Calculated results with some random noise added

## m-zirconium oxide, Sr–Y defect pair (Sr_{Zr}–Y_{Zr})
approximate hybrid DFT (HSE06) results
E_b for E_F at the CBM (positive if bound): -0.64 eV

## cubic yttrium(III) oxide (Ia-3), Ge–N defect pair (Ge_{Y}–N_{O})
approximate hybrid DFT (HSE06) results
remark: Ge_Y–N_O(+5) may not be converged
E_b for (Ge_{Y}-N_{O})^••••• from Ge_{Y}^• + N_{O}^•••• (positive if bound): 0.5 eV

## silicon (Si), Se–Se defect pair (Se_{Si}–Se_{Si})
approximate hybrid DFT (HSE06) results
E_b for (Se_{Si}-Se_{Si})^• from Se_{Si}^× + Se_{Si}^• (positive if bound): 1.9 eV

## monoclinic HfO2 (P21/c), vacancy of Hf next to interstitial H
approximate hybrid DFT (HSE06) results
remark: the host may rearrange around v_Hf–H_i(+1); the host may rearrange around v_Hf–H_i(0)
(0/1+) CTL above the VBM: 1.15 eV

## gallium(III) nitride (GaN), Co hopping between interstitial positions, q = +1, unpaired electrons: 2
approximate DFT (r2SCAN) results
migration energy barrier E_m parallel to the (0 0 1) plane: 0.73 eV

## cubic boron nitride (BN) (F-43m), vanadium hopping between interstitial positions, zinc-blende, q = +2, unpaired electrons: 3
approximate hybrid DFT (HSE06) results
remark: If the spin changes on the way, to 1 unpaired electrons, the barrier in r2SCAN could be as low as 1.42 eV; If the spin changes on the way, to 1 unpaired electrons, the barrier in HSE06 could be as low as 1.44 eV
ΔE_m for 3D migration: 1.98 eV

## monoclinic IGZO (InGaZnO4) (P2/m), Hf–W defect pair (Hf_{In}–W_{In}), ordered alloy
approximate hybrid DFT (HSE06) results
(2+/3+) CTL above the VBM: 2.19 eV

## cubic scandium(III) oxide (Sc2O3) (Ia-3), W hopping between interstitial positions, bixbyite, q = +6
approximate DFT (r2SCAN) results
remark: r2SCAN's barrier changed by -1.05 eV from the smaller supercell to the larger, so it may not be converged in the cell's size; In r2SCAN a form with the displaced host atom further from the guest, or the host further rearranged, lies up to 1.3 eV below the lowest compact form
ΔE_m for 3D migration: 2.02 eV

## hafnon (hafnium orthosilicate), N–Y defect pair (N_{O}–Y_{Hf})
approximate hybrid DFT (HSE06) results
remark: N_O–Y_Hf(+4) may not be converged; the host may rearrange around N_O–Y_Hf(+1); the host may rearrange around N_O–Y_Hf(+4)
(1+/4+) CTL above the VBM: 1.25 eV

## alpha-quartz silicon dioxide, Mg–Li defect pair (Mg_{Si}–Li_{i})
approximate hybrid DFT (HSE06) results
(1-/0) CTL above the VBM: 2.06 eV

## ZrSiO4 (I41/amd), Si vacancy
approximate hybrid DFT (HSE06) results
remark: v_Si(0) can rearrange into a lower defect; the host may rearrange around v_Si(0); the host may rearrange around v_Si(-1); v_Si can rearrange into a lower defect
(1-/0) CTL below the CBM: 4.83 eV

## zinc-blende GeSi, germanium–silicon divacancy (Va_{Ge}–Va_{Si}), ordered alloy
approximate hybrid DFT (HSE06) results
remark: v_Ge–v_Si can rearrange into a lower defect; v_Ge(-1) can rearrange into a lower defect
E_b for (Va_{Ge}-Va_{Si})′′ from Va_{Ge}′ + Va_{Si}′ (positive if bound): 1.69 eV

## 3C-silicon carbide, vacancy–H defect pair (Va_{Si}–H_{i})
approximate hybrid DFT (HSE06) results
remark: v_Si–H_i can rearrange into a lower defect; v_Si can rearrange into a lower defect
E_b for E_F at the CBM (positive if bound): 3.97 eV

## aluminum nitride (AlN), B–H defect pair (B_{Al}–H_{i})
approximate hybrid DFT (HSE06) results
(1-/1+) CTL above the VBM: 3.76 eV

## monoclinic HZO (HfZrO4) (Pc), B hopping between interstitial positions, ordered ferroelectric, q = -1
approximate hybrid DFT (HSE06) results
migration barrier along [0 0 1]: 1.56 eV

## β-silicon nitride (P63/m), Ge–vacancy defect pair (Ge_{Si}–Va_{N})
approximate hybrid DFT (HSE06) results
(0/1+) CTL above the VBM: 3.12 eV

## gallium(III) arsenide (GaAs), B–Sn defect pair (B_{Ga}–Sn_{Ga})
approximate hybrid DFT (HSE06) results
E_b for (B_{Ga}-Sn_{Ga})^• from B_{Ga}^× + Sn_{Ga}^• (positive if bound): 0.06 eV

## rhombohedral yttrium oxyfluoride (YOF) (R-3m), Br hopping between interstitial positions, rhombohedral, q = -1
approximate DFT (r2SCAN) results
remark: In r2SCAN a form with the displaced host atom further from the guest, or the host further rearranged, lies up to 0.3 eV below the lowest compact form
migration energy barrier E_m parallel to the (0 0 1) plane: 0.7 eV

## monoclinic gallia (Ga2O3) (C2/m), vanadium hopping between interstitial positions, β-phase, q = +3, unpaired electrons: 2
approximate DFT (r2SCAN) results
remark: In r2SCAN a form with the displaced host atom further from the guest, or the host further rearranged, lies up to 0.2 eV below the lowest compact form
migration barrier along [0 0 1]: 0.99 eV

## α-Al2O3 (R-3c), Cl on O's site next to Si on Al's site
approximate hybrid DFT (HSE06) results
remark: Cl_O–Si_Al(-2) has rearranged away from the named sites; the host may rearrange around Cl_O–Si_Al(-2)
(2-/1-) CTL above the VBM: 7.96 eV

## c-indium sesquioxide, Sn–Sn defect pair (Sn_{In}–Sn_{In})
approximate hybrid DFT (HSE06) results
E_b for (Sn_{In}-Sn_{In})^•• from Sn_{In}^• + Sn_{In}^• (positive if bound): -0.8 eV

## tetragonal stannic oxide (SnO2) (P42/mnm), vacancy-assisted diffusion of substitutional Sr on Sn sites, rutile, q = -6
approximate DFT (r2SCAN) results
remark: The guest and the vacancy have formal charges of one sign, so they may repel, and be kept together only by the definition
ΔE_m for 3D migration: 2.3 eV

## cubic calcium fluoride (CaF2) (Fm-3m), fluorine divacancy (Va_{F}–Va_{F})
approximate hybrid DFT (HSE06) results
E_b for neutral pair from neutral constituents (positive if bound): 0.81 eV

## tetragonal stannous oxide, Ga–Y defect pair (Ga_{Sn}–Y_{Sn})
approximate hybrid DFT (HSE06) results
E_b for (Ga_{Sn}-Y_{Sn})^× from Ga_{Sn}′ + Y_{Sn}^• (positive if bound): 0.37 eV